Machine-learning estimates, not calculations

Q: What does ML-estimated r²SCAN+rVV10 give for P42/mmc PtS(112) on P21 Te2O5(100)?
A: The interfacial work of separation is 1.45 J m⁻².

Task: estimate the ML-estimated r²SCAN+rVV10 result for hexagonal AlN(10-10) grown on rhombohedral BaSiF6(10-10).
Answer: interfacial work of separation 0.91 J m⁻²

Task: estimate the ML-estimated r²SCAN+rVV10 result for rhombohedral LiRhO2(0001) grown on cubic RbI(100).
Answer: interfacial work of separation 0.61 J m⁻²

Task: estimate the ML-estimated r²SCAN+rVV10 result for orthorhombic LaScO3(001) grown on cubic SrF2(110).
Answer: interfacial work of separation 1.03 J m⁻²

Task: estimate the ML-estimated r²SCAN+rVV10 result for monoclinic Ta2Te3(20-1) grown on cubic Pd(111).
Answer: interfacial work of separation 1.56 J m⁻²

Q: What does ML-estimated r²SCAN+rVV10 give for cubic HfIr3(110) grown on orthorhombic BaSiN2(010) (remark: this method failed a lab check: work of separation)?
A: The interfacial work of separation is 1.29 J m⁻².

Q: What does ML-estimated r²SCAN+rVV10 give for TiO2(110) (rutile type) covered by Ce(111) (remark: this method failed a lab check: a work of adhesion's change between two substrates)?
A: The interfacial work of separation is 2.78 J m⁻².

Task: estimate the ML-estimated r²SCAN+rVV10 result for cubic ZrRu(110) grown on tetragonal CuGaS2(110) (remark: this method failed a lab check: work of separation).
Answer: interfacial work of separation 2.39 J m⁻²

Q: What does ML-estimated r²SCAN+rVV10 give for hexagonal Cd(10-10) grown on trigonal Ta2C(01-11)?
A: The interfacial work of separation is 2.44 J m⁻².

Q: What does ML-estimated r²SCAN+rVV10 give for Pm-3m LaZn(100) on Fd-3m La2Hf2O7(110) (remark: this method failed a lab check: work of separation)?
A: The interfacial work of separation is 1.05 J m⁻².

Q: What does ML-estimated r²SCAN+rVV10 give for cubic ScNi2(111) grown on monoclinic As2Te3(100) (remark: this method failed a lab check: work of separation)?
A: The interfacial work of separation is 2.71 J m⁻².

Task: estimate the ML-estimated r²SCAN+rVV10 result for orthorhombic perovskite-type SrSnO3(001) covered by Zn(0001) (remark: this method failed a lab check: a work of adhesion's change between two substrates).
Answer: interfacial work of separation 1.21 J m⁻²

Q: What does ML-estimated r²SCAN+rVV10 give for tetragonal Ta2B(101) grown on monoclinic HfTe3(001)?
A: The interfacial work of separation is 2.17 J m⁻².

Q: What does ML-estimated r²SCAN+rVV10 give for tetragonal Zr5Te4(110) grown on orthorhombic Nb2C(100)?
A: The interfacial work of separation is 2.21 J m⁻².

Q: What does ML-estimated r²SCAN+rVV10 give for Fm-3m AgCl(100) on Fm-3m MnSe(100)?
A: The interfacial work of separation is 1 J m⁻².

Task: estimate the ML-estimated r²SCAN+rVV10 result for trigonal IrGe4(0001) grown on trigonal PtSe2(0001).
Answer: interfacial work of separation 0.96 J m⁻²

Q: What does ML-estimated r²SCAN+rVV10 give for cubic NbIr3(100) grown on cubic Na2S(111) (remark: this method failed a lab check: work of separation)?
A: The interfacial work of separation is 0.83 J m⁻².

Task: estimate the ML-estimated r²SCAN+rVV10 result for Ga2O3(0001) (corundum type) covered by Al(001) (remark: this method failed a lab check: a work of adhesion's change between two substrates).
Answer: interfacial work of separation 1.62 J m⁻²

Q: What does ML-estimated r²SCAN+rVV10 give for orthorhombic TiB(101) grown on cubic Cu(111)?
A: The interfacial work of separation is 3.63 J m⁻².

Task: estimate the ML-estimated r²SCAN+rVV10 result for cubic HfMo2(111) grown on cubic HoAuSn(110) (remark: this method failed a lab check: work of separation).
Answer: interfacial work of separation 3.37 J m⁻²

Q: What does ML-estimated r²SCAN+rVV10 give for Pm-3m NiAl(111) on Pm-3n W(111)?
A: The interfacial work of separation is 5.82 J m⁻².

Q: What does ML-estimated r²SCAN+rVV10 give for Pbcn FeAl3Si2(001) on F-43m GaSb(100) (remark: this method failed a lab check: work of separation)?
A: The interfacial work of separation is 2.12 J m⁻².

Q: What does ML-estimated r²SCAN+rVV10 give for cubic MgO(100) grown on orthorhombic Pb2OClF(010)?
A: The interfacial work of separation is 0.27 J m⁻².

Q: What does ML-estimated r²SCAN+rVV10 give for hexagonal LaCu2(0001) grown on W(110) [Im-3m]?
A: The interfacial work of separation is 3.94 J m⁻².

Task: estimate the ML-estimated r²SCAN+rVV10 result for P63/mmc C(0001) on C2/c Cu6Sn5(001).
Answer: interfacial work of separation 0.39 J m⁻²

Q: What does ML-estimated r²SCAN+rVV10 give for cubic Ni3Si(100) grown on trigonal Ta2C(10-10)?
A: The interfacial work of separation is 5.98 J m⁻².

Task: estimate the ML-estimated r²SCAN+rVV10 result for cubic Ni(110) grown on orthorhombic SnS(100) (remark: this method failed a lab check: work of separation).
Answer: interfacial work of separation 1.77 J m⁻²

Q: What does ML-estimated r²SCAN+rVV10 give for Im-3m Cs(100) on Pm-3m CoGa(110)?
A: The interfacial work of separation is 0.78 J m⁻².

Q: What does ML-estimated r²SCAN+rVV10 give for monoclinic In6S7(100) grown on trigonal SrMg2As2(0001)?
A: The interfacial work of separation is 0.68 J m⁻².

Q: What does ML-estimated r²SCAN+rVV10 give for monoclinic V2O5(001) grown on rhombohedral MoS2(0001)?
A: The interfacial work of separation is 0.22 J m⁻².

Task: estimate the ML-estimated r²SCAN+rVV10 result for tetragonal NbIr(101) grown on rhombohedral KNdS2(10-14) (remark: this method failed a lab check: work of separation).
Answer: interfacial work of separation 1.33 J m⁻²

Q: What does ML-estimated r²SCAN+rVV10 give for cubic YNi2(111) grown on monoclinic BiSe2(100) (remark: this method failed a lab check: work of separation)?
A: The interfacial work of separation is 2.85 J m⁻².